Surrogate-model predictions for known or invented materials.

[ML-DFT (r2SCAN)] amorphous SiO₂–HfO₂ dielectric stack incorporating a layer of La–Sr–O with cation fractions of 50% La and 50% Sr (remark: a learned potential made the glass; this method failed a lab check; the HfO2 is largely crystalline): threshold shift = -0.957 V